Machine-learning estimates, not calculations

Calculations on P42/mnm RuO2(110) on P-3m1 Ag2F(10-10) with estimated r²SCAN+rVV10 yield a work of separation of 1.24 J/m².